Task: estimate the ML-r²SCAN on a learned potential's paths result for O migration by the vacancy mechanism in Y2O3 (Ia-3) (charge: -2, path: the easiest).
Answer: migration barrier 1.00 eV

Q: What does ML-r²SCAN+U give for Cr and Ag on each other's sites in Ag2CrO4 (P6mm) (charge: 0)?
A: The energy to exchange two nearby atoms is 3.51 eV.

Task: estimate the ML-HSE06 result for zinc indium vanadium fluoride (ZnInVF<sub>6</sub>) (C2, monoclinic).
Answer: predicted band gap 3.21 eV

Task: estimate the ML-r2SCAN result for MgC2O4 (P21/c) (remark: without LO-TO splitting).
Answer: top optical phonon 1728 cm⁻¹

Q: What does ML-r2SCAN give for Cs2Cu2PdO4 (Fmmm)?
A: The shear modulus is 12.3 GPa.

Q: What does ML-r²SCAN+rVV10 give for amorphous (SiO<sub>2</sub>)<sub>0.627</sub>(Ga<sub>2</sub>O<sub>3</sub>)<sub>0.183</sub>(WO<sub>3</sub>)<sub>0.189</sub> (remark: a learned potential made the glass)?
A: The formation energy is -2.51 eV/atom.

Task: estimate the ML-r²SCAN+rVV10 result for a film of P6<sub>3</sub>/mmc molybdenum ditelluride (0001) on P6<sub>3</sub>mc zinc sulfide (0001)A (remark: this method failed a lab check).
Answer: work of separation 0.27 J/m²

Task: estimate the ML-r²SCAN and r²SCAN+rVV10 result for lanthanum hafnium selenide (La<sub>2</sub>HfSe<sub>5</sub>) (Pnma, orthorhombic).
Answer: static permittivity 20.8

Q: What does ML-r2SCAN give for VN on SiGe(110)?
A: The interface energy is 0.96 J/m².

Task: estimate the ML-r2SCAN result for Ca2Cu9Ge (Cmmm).
Answer: resistivity at 300 K 11.3 μΩ cm

Q: What does ML-r2SCAN give for the (0 1 2) Be(NO<sub>3</sub>)F surface (I2<sub>1</sub>2<sub>1</sub>2<sub>1</sub>, orthorhombic)?
A: The surface energy is 0.24 J/m².

Task: estimate the ML-r2SCAN result for the Ni_Y + Y_Ni antisite pair in yttrium nickel phosphide (YNiP) (Pnma, orthorhombic) (charge: 0).
Answer: energy to exchange two nearby atoms 4.75 eV

Task: estimate the ML-r²SCAN with hybrid band edges result for the a-Ga<sub>0.8</sub>Hf<sub>0.2</sub>O<sub>1.6</sub>/gallium phosphide heterojunction (remark: a learned potential made the glass; this method failed a lab check).
Answer: electron barrier -0.03 eV

Q: What does ML-r²SCAN+rVV10 give for amorphous (Al<sub>2</sub>O<sub>3</sub>)<sub>0.38</sub>(Ga<sub>2</sub>O<sub>3</sub>)<sub>0.273</sub>(SnO<sub>2</sub>)<sub>0.347</sub> (remark: a learned potential made the glass)?
A: The formation energy is -2.45 eV/atom.

Task: estimate the ML-r²SCAN+rVV10 result for potassium strontium arsenide (KSrAs) (P4/nmm, tetragonal).
Answer: hole mass 2.39 m_e

Q: What does ML-r2SCAN give for neutral V<sub>O</sub> in Ca<sub>2</sub>GeTiO<sub>6</sub> (P2<sub>1</sub>/c, monoclinic) (O-rich growth conditions)?
A: The defect formation energy is 5.32 eV.

Q: What does ML-HSE06 with spin–orbit coupling give for the GaAs<sub>0.0625</sub>Sb<sub>0.9375</sub>/In<sub>0.5</sub>Ga<sub>0.5</sub>As<sub>0.4375</sub>Sb<sub>0.5625</sub> interface (substrate: InAs(001)) (remark: this method failed a lab check)?
A: The electron barrier from the first layer into the second is -0.40 eV.

Q: What does ML-r2SCAN give for the Mg-Nb-Ga compound Mg<sub>3</sub>Nb<sub>3</sub>Ga<sub>7</sub> (R-3m, rhombohedral)?
A: The plasma frequency is 3.27 eV.

Task: estimate the ML-r²SCAN+rVV10 with HSE06 band edges result for the Fd-3m YIr<sub>2</sub> (110)/P4<sub>2</sub>/mnm titanium dioxide (101) interface (remark: this method failed a lab check).
Answer: electron barrier 0.57 eV

Q: What does ML-r²SCAN and r²SCAN+rVV10 give for KZnCl3 (Pm-3m)?
A: The electronic permittivity is 3.20.

Task: estimate the ML-r2SCAN result for Al<sub>16</sub>Sb<sub>3</sub>As<sub>12</sub>P (Pmm2, orthorhombic).
Answer: electronic permittivity by r2SCAN 8.5

Q: What does ML-r²SCAN with HSE06 band edges give for S on F's site in Li3CaCeBeF11 (I-4) (in the growth that favours it most) (remark: further charges may be stable)?
A: The formation energy with Fermi level in mid gap is 2.17 eV.

Task: estimate the ML-r2SCAN result for barium lead tin oxide (Ba<sub>3</sub>PbSn<sub>2</sub>O<sub>9</sub>) (P-3m1, trigonal).
Answer: hole mass 2.16 m_e

Q: What does ML-r2SCAN give for calcium tantalum oxide (Ca<sub>4</sub>Ta<sub>2</sub>O<sub>9</sub>) (P-3c1, trigonal)?
A: The shear modulus is 57 GPa.

Q: What does ML-r²SCAN+rVV10 give for amorphous (In<sub>2</sub>O<sub>3</sub>)<sub>0.39</sub>(Ga<sub>2</sub>O<sub>3</sub>)<sub>0.305</sub>(ZnO)<sub>0.305</sub> (remark: a learned potential made the glass)?
A: The density is 6.13 g/cm³.

Task: estimate the ML-r2SCAN result for the a-HfO<sub>2</sub>/TiV interface (remark: a learned potential made the glass).
Answer: unrelaxed work of separation 3.99 J/m²

Task: estimate the ML-r2SCAN result for Gd3IrSiAgIn3 (P4/mmm).
Answer: predicted band gap 0.00 eV

Q: What does ML-r²SCANh give for Mg<sub>4</sub>Al<sub>2</sub>CuSbTe<sub>9</sub> (P3m1, trigonal)?
A: The predicted band gap is 1.04 eV.

Q: What does ML-r²SCAN+U give for nickel magnesium vanadium fluoride (NiMgVF<sub>6</sub>) (P-31c, trigonal)?
A: The predicted band gap is 2.26 eV.

Task: estimate the ML-r2SCAN result for DyMoO<sub>4</sub>Br (P-1, triclinic) (remark: 4f levels left out).
Answer: predicted band gap 2.21 eV

Q: What does an ML model of the study of adsorption in HSE06 (starting from r²SCAN's structures) give for the (201) surface of LiY4Er12Te3S9 (Cm)?
A: The adsorption energy of H by HSE06 is -1.15 eV.

Task: estimate the ML-r2SCAN result for the Sr-Ga-Cu-Sn compound SrGaCu<sub>9</sub>Sn<sub>2</sub> (I4mm, tetragonal).
Answer: shear modulus 35.3 GPa